Estimates for ideal, clean interfaces

SnS(100)/MgAl2Se4(0001) / ML-predicted r²SCAN+rVV10 / work of separation per unit area: 0.25 J/m^2
YZn(111)/Sb2Te3(0001) / ML-predicted r²SCAN+rVV10 (remark: this method failed a lab check: work of separation) / work of separation per unit area: 2.61 J/m^2
ThGe(100)/ScSe(100) / ML-predicted r²SCAN+rVV10 / work of separation per unit area: 0.93 J/m^2
WS2(0001)/K2Se(111) / ML-predicted r²SCAN+rVV10 / work of separation per unit area: 0.25 J/m^2
YMg(110)/CuAu(101) / ML-predicted r²SCAN+rVV10 / work of separation per unit area: 2.84 J/m^2
Cr3Si(110)/BaF2(110) / ML-predicted r²SCAN+rVV10 (remark: this method failed a lab check: work of separation) / work of separation per unit area: 1.23 J/m^2
Fm-3m Cu(111) on Pnma GeSe(001) / ML-predicted r²SCAN+rVV10 (remark: this method failed a lab check: work of separation) / work of separation per unit area: 0.99 J/m^2
P6/mmm TaB2(10-11) on Fd-3m CoCr2O4(110) / ML-predicted r²SCAN+rVV10 (remark: this method failed a lab check: work of separation) / work of separation per unit area: 1.84 J/m^2
tetragonal MoO2(101)/BiGaO3(001) / ML-predicted r²SCAN+rVV10 (remark: this method failed a lab check: work of separation) / work of separation per unit area: 1.67 J/m^2
P63/mmc AlTi4N3(0001) on Fd-3m YPt2(110) / ML-predicted r²SCAN+rVV10 / work of separation per unit area: 4.38 J/m^2
I4/mcm Mo5Ge3(100) on Pbca HfO2(001) / ML-predicted r²SCAN+rVV10 (remark: this method failed a lab check: work of separation) / work of separation per unit area: 1.59 J/m^2
Im-3m Cs(110) on P63mc ZnO(11-20) / ML-predicted r²SCAN+rVV10 (remark: this method failed a lab check: work of separation) / work of separation per unit area: 0.77 J/m^2
P21/c MoO2(10-1) on P6222 NbGe2(0001) / ML-predicted r²SCAN+rVV10 / work of separation per unit area: 1.64 J/m^2
Ti3SiC2(0001)/PdSb2(100) / ML-predicted r²SCAN+rVV10 / work of separation per unit area: 3.04 J/m^2
Mo(100)/CuAu(101) / ML-predicted r²SCAN+rVV10 / work of separation per unit area: 3.42 J/m^2
Al(100)/CoGe2(110) / ML-predicted r²SCAN+rVV10 / work of separation per unit area: 2.74 J/m^2